{"formula": "Al2Se2Te", "sg": "#44", "xc": "ML-r2SCAN and r2SCAN+rVV10", "static relative permittivity": 8.5}
{"formula": "CsRbAsPO6", "sg": "#14", "xc": "ML-r2SCANh", "static relative permittivity": 5.83}
{"formula": "BeCN2", "sg": "#166", "xc": "ML-HSEsol", "static relative permittivity": 9.8}
{"formula": "Sm2Y2Cu10SnS13", "sg": "#4", "xc": "ML-r2SCAN and r2SCAN+rVV10", "static relative permittivity": 15.0}
{"formula": "LiMnSnO4", "sg": "#74", "xc": "ML-r2SCAN+U, with HSE06's ε∞", "static relative permittivity": 10.4}
{"formula": "Lu2Zn3B2O9", "sg": "#2", "xc": "ML-r2SCAN and HSE06", "static relative permittivity": 10.1}
{"formula": "C5H7N11O6", "sg": "#2", "xc": "ML-r2SCAN meta-GGA", "static relative permittivity": 4.74}
{"formula": "Ba3Ga2IrPdO10", "sg": "Pc", "xc": "ML-r2SCAN and HSE06", "static relative permittivity": 15.4}
{"formula": "BiCrSbO6", "sg": "#102", "xc": "ML-r2SCAN+U+rVV10 and HSE06", "static relative permittivity": 17.9}
{"formula": "K4Be4As3PO16", "sg": "#148", "xc": "ML-r2SCAN meta-GGA", "static relative permittivity": 6.7}
{"formula": "Ba3Al6BiB9O27", "sg": "#2", "xc": "ML-r2SCAN meta-GGA", "static relative permittivity": 8.9}
{"formula": "SbTaO4", "sg": "Pnna", "xc": "ML-r2SCAN meta-GGA", "static relative permittivity": 55.7}
{"formula": "ordered BiAgTe1.5S0.5", "sg": "#8", "xc": "ML-r2SCAN and r2SCAN+rVV10", "static relative permittivity": 73}
{"formula": "Sr3Pb2O7", "sg": "#36", "xc": "ML-r2SCANh", "static relative permittivity": 18.9}
{"formula": "LiMnNbCrNi2O9", "sg": "#1", "xc": "ML-r2SCAN+U and HSE06", "static relative permittivity": 16.4}
{"formula": "Rb3LiTb4PtO10", "sg": "#14", "xc": "ML-PBE0", "static relative permittivity": 14.2}
{"formula": "strontium magnesium pyrophosphate", "sg": "#2", "xc": "ML-r2SCAN meta-GGA", "static relative permittivity": 8.3}
{"formula": "PaAl2Ga2P2S12", "sg": "#43", "xc": "ML-r2SCAN and r2SCAN+rVV10", "static relative permittivity": 8.6}
{"formula": "Ba9La2Te6Se2F8", "sg": "#12", "xc": "ML-r2SCAN+U+rVV10 and HSE06", "static relative permittivity": 12.4}
{"formula": "LiBa4Mo2B8O18N3", "sg": "#102", "xc": "ML-r2SCAN meta-GGA", "static relative permittivity": 9.2}
{"formula": "YCoF5", "sg": "#15", "xc": "ML-r2SCAN+U and HSE06", "static relative permittivity": 7.3}
{"formula": "sodium dysprosium tungstate", "sg": "#13", "xc": "ML-HSE06 hybrid DFT", "static relative permittivity": 12.3}
{"formula": "Ba4TeO2S", "sg": "#74", "xc": "ML-r2SCAN and r2SCAN+rVV10", "static relative permittivity": 19.3}
{"formula": "mercury thiogallate", "sg": "#82", "xc": "ML-r2SCAN meta-GGA", "static relative permittivity": 11.2}